Calculated results with some random noise added

With approximate HSE06, we obtain for a complex of one S atom in place of a host C atom and one C atom in an interstitial position at nearest-neighbour separation in 4H-SiC (remark: S_C–C_i(0) has rearranged away from the named sites) a neutral complex dissociation energy of 3.37 eV.

With approximate HSE06, we obtain for W substituting for Hf directly beside C substituting for O in HfZrO4 (space group Pc) (an ordered alloy) (remark: some electrons of C_O–W_Hf(-5) may be the host's own; some electrons of W_Hf(-3) may be the host's own) a binding energy associated with C_O(-2) + W_Hf(-3) → C_O–W_Hf(-5) of -0.17 eV.

With approximate HSE06, we obtain for one Al atom in place of a host Ga atom paired with Ge at a site normally held by Ga at nearest-neighbour distance in beta-Ga2O3 a binding energy of the +1 complex of -0.09 eV.

Calculations on the Y_Hf substitutional defect and the Y_Hf substitutional defect side by side in HfO2 (space group Pca21) with approximate HSE06 yield a binding energy (positive if they attract) (Fermi level at mid-gap) of -0.28 eV.

Calculations on the first-neighbour pair formed by Mg on the Al sublattice and the Mg-on-Al substitution in sapphire (Al2O3) with approximate HSE06 yield a binding energy (positive if they attract) (Mg_Al(-1) + Mg_Al(0) → Mg_Al–Mg_Al(-1)) of -0.01 eV.

With approximate HSE06, we obtain for the F-on-N substitution in the first coordination shell of F on the N sublattice in wurtzite GaN (space group P63mc) a binding energy at E_F = the valence band's top of -2.14 eV.

Calculations on an extra H atom between lattice sites and one H atom in an interstitial position on neighbouring sites in cubic Y2O3 (space group Ia-3) with approximate HSE06 yield a binding energy, neutral complex from neutral partners of 3.54 eV.